ML-DFT-PBEsol gives tetragonal Sc2RhPb (space group #119) a ΔEf of -0.59 eV/atom.
ML-r2SCAN with HSE06 band edges gives O vacancy in LiGaO2 (space group R-3m) (remark: further charges may be stable) a (+/0) level relative to the valence band maximum of 3.53 eV.